Estimated by a model fitted to DFT

Within ML-r²SCAN, Fe(i) diffusion in zircon-type hafnium(IV) silicate (space group #141) (q = +2) is found to have a migration barrier of 0.56 eV.